Surrogate-model predictions

With estimated r2SCAN+rVV10, we obtain for cubic YH2(110) on a hexagonal TiSe(10-10) substrate a work of interfacial separation of 1.17 J m⁻².
With estimated r2SCAN+rVV10, we obtain for P63/mmc Tl(10-10) on Cmcm InI(001) (remark: this method failed a lab check: work of separation) a work of interfacial separation of 0.44 J m⁻².
Calculations on orthorhombic Zr3AlN(001) on a rhombohedral AgScO2(0001) substrate with estimated r2SCAN+rVV10 (remark: this method failed a lab check: work of separation) yield a work of interfacial separation of 2.53 J m⁻².
Calculations on Fm-3m Pt(111) on Pm-3m ZrIr3(111) with estimated r2SCAN+rVV10 yield a work of interfacial separation of 5.21 J m⁻².
Calculations on cubic LaPt2(110) on an orthorhombic Ru5Si3(110) substrate with estimated r2SCAN+rVV10 yield a work of interfacial separation of 3.72 J m⁻².
With estimated r2SCAN+rVV10, we obtain for P42/mnm V8N(110) on F-43m NiMnSb(110) a work of interfacial separation of 3.44 J m⁻².
With estimated r2SCAN+rVV10, we obtain for rhombohedral Sb(0001) on a rhombohedral KSmS2(0001) substrate (remark: this method failed a lab check: work of separation) a work of interfacial separation of 0.17 J m⁻².
Calculations on hexagonal NbSe2(0001) on a rhombohedral LiRhO2(10-14) substrate with estimated r2SCAN+rVV10 (remark: this method failed a lab check: work of separation) yield a work of interfacial separation of 1.12 J m⁻².
Calculations on Pm-3n V3Si(100) on P63/mmc V2GaC(0001) with estimated r2SCAN+rVV10 yield a work of interfacial separation of 4.95 J m⁻².
With estimated r2SCAN+rVV10, we obtain for Fm-3m LaN(100) on R-3 BaSnF6(10-10) a work of interfacial separation of 0.67 J m⁻².
Calculations on cubic Si(111) on a cubic AgI(100) substrate with estimated r2SCAN+rVV10 yield a work of interfacial separation of 1.34 J m⁻².
With estimated r2SCAN+rVV10, we obtain for hexagonal TiB2(10-11) on a tetragonal NbP(001) substrate a work of interfacial separation of 4.01 J m⁻².
Calculations on cubic Tl2PtCl6(111) on a cubic BaTe(100) substrate with estimated r2SCAN+rVV10 yield a work of interfacial separation of 0.41 J m⁻².
Calculations on cubic LuS(100) on a cubic NdS(100) substrate with estimated r2SCAN+rVV10 yield a work of interfacial separation of 0.8 J m⁻².
Calculations on the interface between Ru(0001) and HfGeO4(112) with estimated r2SCAN+rVV10 (remark: this method failed a lab check: a work of adhesion's change between two substrates) yield a work of separation (WoS) of 2.12 J m⁻².
Calculations on TiSi2(001) (Cmcm) on a cubic RuGe(100) substrate with estimated r2SCAN+rVV10 (remark: this method failed a lab check: work of separation) yield a work of interfacial separation of 3.17 J m⁻².